# Properties predicted by machine learning (not simulated directly)

TaNiAs2 (Pnma)
functional: ML-r2SCAN meta-GGA
sunlight absorbed by an opaque piece: 46.4 %

cubic Ti2NbAlPN (F-43m)
functional: ML-r2SCAN meta-GGA
remark: probably metallic, and in good metals electrons carry most of the heat
minimum lattice thermal conductivity: 1.61 W/(m K)

triclinic C5H6N3Br (P-1)
functional: ML-r²SCAN+rVV10
electron density of states mass: 5.3 m_e

rhombohedral ordered LuGa0.5In0.5S3 (R3)
functional: ML-r2SCAN meta-GGA
electron polaron binding: 40 meV